Estimates, from a fitted model

# ML-estimated band-gap energy [electron volts]; ML-estimated modulus of compression [gigapascals]; ML-estimated isotropic shear modulus [GPa]; ML-estimated volume per atom [Å³]
Mg(DySe2)2: 2.47, 61, 20.4, 27
Zn0.25Mg0.75GeAs2 [I-42d]: 1.38, 64, 29.4, 24
K8Zn3NiSn2Se12: 1.70, 22, 11.2, 29
Ge0.9Sn0.1Sb6Te10: 0.35, 35, 18.3, 31
Ge0.08Ba0.92Se: 2.84, 41, 22.0, 35
Zn0.93Bi0.07O: 3.02, 140, 41.7, 12.3
KGaS2: 3.65, 31, 14.3, 25
ZnB2O4: 6.36, 200, 99, 8.7
CsBaAs0.95F0.05S4: 2.86, 20, 9.1, 30
Mg0.7Ni1.3SiO4: 4.75, 160, 89, 9.8
AsO2F [Pm-3m]: 4.44, 37, 35.5, 12.0
La2Sm2I2O5: 4.53, 50, 29.2, 21
RbTaTe2S7: 1.78, 21, 12.1, 26
BiSBr0.17Cl0.83: 1.87, 31, 15.1, 26
ZnS0.06Se0.94: 2.65, 65, 29.0, 23
Pr2.85La0.15SO6Cl3: 5.41, 80, 32.5, 16.8
CrCdTeO6: 1.94, 140, 52, 12.0
Tl3As0.7F0.3S4: 1.80, 25, 9.5, 27
MgGeBN3: 4.40, 170, 96, 10.5
Eu3Sb2S8 [R-3c]: 1.36, 51, 22.5, 24
PO: 4.95, 13, 11.4, 16.6
KCaBO3: 6.20, 67, 31.7, 13.6
Sr0.08Ba0.92HF: 4.47, 41, 21.9, 19.2
Rb0.7Na0.3NbB2O6 [Pc]: 4.00, 52, 32.5, 13.2